Neural-network predictions for possibly hypothetical materials.

TiAl(101) on SiC(11−20) (4H structure) by ML-r2SCAN+rVV10 with HSE06 band edges => Φ_Bn 1.31 eV
monolayer Bi2Te3 on TiN(110) by ML-r2SCAN+rVV10 => ideal work of separation (unrelaxed) 1.44 J m⁻²
ScAlP2 in I4_1/amd, tetragonal by ML-r2SCAN+rVV10 => heat of formation -1.00 eV atom⁻¹
LiCa2P3O10 in P2_1/c, monoclinic by ML-DFT-HSE06 => predicted electronic band gap 7.48 eV